{"compound": "Pt6ZnSb", "space_group": "Fm-3m, no. 225", "method": "ML-r²SCAN", "bulk resistivity at room temperature [uOhm cm]": 50}
{"compound": "P42/mnm TiO2(110) on 4H SiC(0001)A", "method": "ML-r2SCAN+rVV10 with HSE06 band edges", "band offset VBM(film) − VBM(substrate) [eV]": -1.32}
{"compound": "Rb2LiTiF6", "space_group": "Immm, no. 71", "method": "ML-HSE06", "predicted band gap [eV]": 3.25}
{"compound": "Si2Y2O7 deposited on InGaAs2", "method": "ML-r2SCAN with hybrid band edges", "remark": "a learned potential made the glass; this method failed a lab check", "conduction band discontinuity (insulator relative to the semiconductor) [eV]": 3.55}
{"compound": "NiCuZnGa", "space_group": "P4mm", "method": "ML-r²SCAN", "plasma energy [eV]": 7.59}
{"compound": "Ta3V4Fe3PdW5", "space_group": "C2/m, no. 12", "system": "(40-1) facet", "method": "ML-r²SCAN", "vacuum work function [eV]": 4.28}
{"compound": "Cs2HfTe3", "space_group": "P2_1/c, no. 14", "system": "neutral Va_Hf, Hf-rich", "method": "ML-r2SCAN+rVV10", "E_f [eV]": 4.02}
{"compound": "Ti2Os4WSi", "space_group": "P4/mmm", "method": "ML-r²SCAN", "predicted band gap [eV]": 0.00}
{"compound": "Ta3Cu9Pt3W", "space_group": "Pm-3m", "method": "ML-r²SCAN", "formation energy from the elements [eV/atom]": -0.08}
{"compound": "Pd3SnO8", "space_group": "P2, no. 3", "system": "Va_O migration, ion charge: -2, path: the easiest", "method": "ML-r2SCAN on a learned potential's paths", "diffusion barrier [eV]": 1.40}
{"compound": "ZnCrP2O7", "space_group": "P-1, no. 2", "method": "ML-r2SCAN+U", "formation energy from the elements [eV/atom]": -2.32}
{"compound": "Al2Ga3", "space_group": "R-3m, no. 166", "system": "(10-14) facet", "method": "ML-r²SCAN", "hydrogen adsorption energy calculated with the r²SCAN functional [eV]": 0.19}
{"compound": "Ge3PtO", "space_group": "I4/mcm", "method": "ML-r²SCAN", "plasma energy [eV]": 3.51}
{"compound": "Fe(110) on Zr-ended CaZrO3(010) (orthorhombic perovskite structure)", "method": "ML-r2SCAN+rVV10", "remark": "this method failed a lab check", "work of separation W_sep [J m-2]": 1.76}
{"compound": "amorphous Al74Hf21Zn5 oxide", "method": "ML-r2SCAN+rVV10", "remark": "a learned potential made the glass", "E [GPa]": 154}
{"compound": "single-layer Sb2Te3 in contact with Ag (110)", "method": "ML-r2SCAN+rVV10 with HSE06 band edges", "remark": "this method failed a lab check", "electron Schottky barrier [eV]": -0.32}
{"compound": "HoMg (110) (Pm-3m) on a Cu (110) (Fm-3m) substrate, coincidence cell 2", "method": "ML-r2SCAN+rVV10", "remark": "this method failed a lab check", "work of separation W_sep [J m-2]": 2.95}
{"compound": "Zr6Mn4Cu6Sn3Rh11", "space_group": "P31m, no. 157", "method": "ML-r²SCAN", "predicted band gap [eV]": 0.00}
{"compound": "Bi", "space_group": "C2/m, no. 12", "system": "dilute Sc dopant", "method": "ML-r2SCAN+rVV10", "enthalpy of dissolution of the solute from its elemental form [eV]": -0.58}
{"compound": "KNa2Pb3Mg3In3Se12", "space_group": "I222", "method": "ML-r²SCAN", "elastic shear modulus [GPa]": 20.0}
{"compound": "Dy2S3", "space_group": "Cmc2_1, no. 36", "method": "ML-r²SCAN", "electronic dielectric permittivity ε_el (r2SCAN meta-GGA)": 6.59}
{"compound": "CsRhS2", "space_group": "R-3m, no. 166", "method": "ML-r²SCAN", "remark": "without LO-TO splitting", "top zone-centre optical mode [1/cm]": 332}
{"compound": "monolayer GeS on Ni(110)", "method": "ML-r2SCAN+rVV10", "unrelaxed interfacial cleavage energy [J m-2]": 3.99}
{"compound": "Na6RhH8", "space_group": "Fm-3m, no. 225", "method": "ML-r²SCAN", "bulk resistivity at room temperature [uOhm cm]": 33.4}